Predictions of a model fitted to DFT for real and hypothetical materials (not first-principles results)

ML-DFT (r2SCAN) gives BiLa8 in I4/mmm a lowest plasmon of 10.4 eV.